compound; symmetry; case; functional; remark; (1+/0) level relative to the valence band maximum [eV]
YOF; R-3m; Mn on Y's site; ML-DD-RSH-CAM; further charges may be stable; 2.15
Bi2O3; Ia-3; interstitial Bi; ML-DFT-HSE06; further charges may be stable; 2.51
WNiO₄; P2₁/c; tungsten interstitial (Wᵢ); ML-DFT-HSE06; further charges may be stable; 2.98
CaGeO₃; Pnma; zinc atom occupying a calcium lattice site (ZnCa); ML-DFT-HSE06; further charges may be stable; 0.62
NbCs₃TeS₃; R3m; molybdenum atom occupying a niobium lattice site (MoNb); ML-r²SCAN+rVV10 with HSE06 band edges; further charges may be stable; 1.45
Hg₃MgSe₄; P4̄3m; aluminum atom occupying a magnesium lattice site (AlMg); ML-DFT-HSE06; further charges may be stable; 0.77
TaGaO₄; P3₁21; silicon atom occupying a gallium lattice site (SiGa); ML-DFT-HSE06; further charges may be stable; 5.35
BaGeO₃; C2/c; arsenic atom occupying a germanium lattice site (AsGe); ML-r²SCAN with HSE06 band edges; further charges may be stable; 3.46
Cu₃AgS₂; Ibam; lanthanum atom occupying a copper lattice site (LaCu); ML-r²SCAN+rVV10 with HSE06 band edges; further charges may be stable; 1.38
CdS; F4̄3m; erbium atom occupying a cadmium lattice site (ErCd); ML-r²SCAN with HSE06 band edges; "further charges may be stable; 4f levels left out"; 2.07
Ca3SeS2; P-3m1; F on Se's site; ML-r²SCAN with HSE06 band edges; further charges may be stable; 3.06
Be₂SiS₄; Pnma; silicon on the sulfur site (SiS); ML-r²SCAN with HSE06 band edges; further charges may be stable; 1.84
Nb₄CsBr₁₁; Pmma; oxygen atom occupying a bromine lattice site (OBr); ML-r²SCAN+rVV10 with HSE06 band edges; further charges may be stable; 0.20
Ta₂O₅; C2/c; oxygen interstitial (Oᵢ); ML-r²SCAN with HSE06 band edges; further charges may be stable; 1.57
Mo₃BaO₁₀; P2₁/c; manganese atom occupying a molybdenum lattice site (MnMo); ML-DFT-HSE06; further charges may be stable; 1.22
AlN; Fd3̄; hydrogen at an interstitial site (Hᵢ); ML-r²SCAN with HSE06 band edges; further charges may be stable; 3.35
TlCsO₂; I4̄2d; oxygen vacancy defect (VO); ML-DFT-HSE06; further charges may be stable; 1.46
Bi₄AlY₃O₁₂; R3; oxygen vacancy defect (VO); ML-DD-RSH-CAM; further charges may be stable; 3.26
C₆H₄CsNO₃; P2₁/c; fluorine atom occupying an oxygen lattice site (FO); ML-r²SCAN+rVV10 with HSE06 band edges; further charges may be stable; 1.85
TaLaBa₂O₆; P2₁/c; oxygen vacancy defect (VO); ML-r²SCAN with HSE06 band edges; further charges may be stable; 4.47
CaBa₃O₄; Cmmm; lithium atom occupying a calcium lattice site (LiCa); ML-DFT-HSE06; further charges may be stable; 0.26
MgAs₂; I4₁22; germanium atom occupying an arsenic lattice site (GeAs); ML-r²SCAN with HSE06 band edges; further charges may be stable; 0.42
Cu₄BaP₁₀; R3m; phosphorus vacancy defect (VP); ML-r²SCAN with HSE06 band edges; further charges may be stable; 0.88
β-GaAgO₂; -; hydrogen at an interstitial site (Hᵢ); ML-r²SCAN with HSE06 band edges; further charges may be stable; 1.67